Rough figures, taken from calculations and perturbed at random

With approximate r²SCAN, we obtain for Au_i migration in monoclinic hafnium oxide (singly negative) (remark: The r2SCAN search in 96 sites also met a path whose top is at only about 1.6 eV) a migration barrier (within the (1 0 0) plane) of 2.36 eV.